Machine-learning estimates, not calculations

ML-estimated r²SCAN+rVV10 predicts that a film of TaTe₂ (20-1) [C2/m] on LaGaO₃ (110) [Pnma] (remark: this method failed a lab check: work of separation) has a work of separation W_sep of 0.33 J m-2.
ML-estimated r²SCAN+rVV10 gives a film of PdGa (111) [P2₁3] on SrZn₂P₂ (0001) [P-3m1] (remark: this method failed a lab check: work of separation) a work of separation W_sep of 1.97 J m-2.
ML-estimated r²SCAN+rVV10 gives Fm-3m Pt(100) on Pnma LaInO3(001) (remark: this method failed a lab check: work of separation) a work of separation W_sep of 2 J m-2.
ML-estimated r²SCAN+rVV10 gives a film of RhTe (10-10) [P6₃/mmc] on InS (100) [Pnnm] (remark: this method failed a lab check: work of separation) a work of separation W_sep of 0.41 J m-2.
ML-estimated r²SCAN+rVV10 gives a film of Mg₂Si (110) [Fm-3m] on PdS (101) [P4₂/m] a work of separation W_sep of 1.85 J m-2.
ML-estimated r²SCAN+rVV10 predicts that a film of MgF₂ (110) [P4₂/mnm] on CuInTe₂ (001) [I-42d] has a work of separation W_sep of 0.38 J m-2.
ML-estimated r²SCAN+rVV10 predicts that R-3 BaSnF6(01-12) on I-42d AgAlTe2(103) has a work of separation W_sep of 0.53 J m-2.
ML-estimated r²SCAN+rVV10 predicts that a film of KI (100) [Fm-3m] on BaSiF₆ (10-10) [R-3m] has a work of separation W_sep of 0.27 J m-2.
ML-estimated r²SCAN+rVV10 predicts that a film of Pt₂Te₃ (0001) [R-3m] on SnF₄ (001) [I4/mmm] (remark: this method failed a lab check: work of separation) has a work of separation W_sep of 0.2 J m-2.
ML-estimated r²SCAN+rVV10 gives Ti (0001) in contact with Sn-ended SrSnO₃ (010) (remark: this method failed a lab check: a work of adhesion's change between two substrates) a work of separation W_sep of 5.43 J m-2.
ML-estimated r²SCAN+rVV10 predicts that a film of TiRe (111) [Pm-3m] on Sr₂Sn (100) [Pnma] (remark: this method failed a lab check: work of separation) has a work of separation W_sep of 1.96 J m-2.
ML-estimated r²SCAN+rVV10 predicts that V (110) in contact with MoB (112) (remark: this method has passed no lab check, and failed one on pairs that react) has a work of separation W_sep of 5.38 J m-2.
ML-estimated r²SCAN+rVV10 predicts that a film of Bi (01-15) [R-3m] on RbDyO₂ (10-14) [R-3m] (remark: this method failed a lab check: work of separation) has a work of separation W_sep of 0.45 J m-2.
ML-estimated r²SCAN+rVV10 predicts that a film of PtSn₂ (111) [Fm-3m] on In (110) [I4/mmm] has a work of separation W_sep of 1.09 J m-2.
ML-estimated r²SCAN+rVV10 predicts that P-3m1 TiTe2(0001) on Pna21 ZnGeN2(100) (remark: this method failed a lab check: work of separation) has a work of separation W_sep of 0.58 J m-2.
ML-estimated r²SCAN+rVV10 gives Pm-3m YZn(110) on Pm-3m TmIn3(100) a work of separation W_sep of 2.14 J m-2.
ML-estimated r²SCAN+rVV10 gives a film of WTe₂ (001) [Pmn2₁] on V (100) [Im-3m] a work of separation W_sep of 1.64 J m-2.
ML-estimated r²SCAN+rVV10 predicts that a film of NbO (100) [Pm-3m] on Ca₂Si (100) [Pnma] (remark: this method failed a lab check: work of separation) has a work of separation W_sep of 1.86 J m-2.
ML-estimated r²SCAN+rVV10 predicts that a film of Zn₃Mo₂O₉ (001) [P2₁/m] on SrZnF₄ (112) [I4₁/a] has a work of separation W_sep of 1.05 J m-2.
ML-estimated r²SCAN+rVV10 predicts that a film of Al (100) [Fm-3m] on CuAu₃ (100) [Pm-3m] has a work of separation W_sep of 3.46 J m-2.
ML-estimated r²SCAN+rVV10 gives a film of WB (001) [I4₁/amd] on BaHCl (001) [P4/nmm] (remark: this method failed a lab check: work of separation) a work of separation W_sep of 0.72 J m-2.
ML-estimated r²SCAN+rVV10 gives a film of BaZrO₃ (100) [Pm-3m] on Ag₂BaGeS₄ (001) [I-42m] a work of separation W_sep of 0.56 J m-2.
ML-estimated r²SCAN+rVV10 predicts that a film of Fe₃Al₂Si₄ (010) [Cmcm] on 4H SiC (11-20) (remark: this method failed a lab check: work of separation) has a work of separation W_sep of 2.49 J m-2.
ML-estimated r²SCAN+rVV10 predicts that Pnma LaScO3(100) on Fd-3m MgAl2O4(110) has a work of separation W_sep of 2.83 J m-2.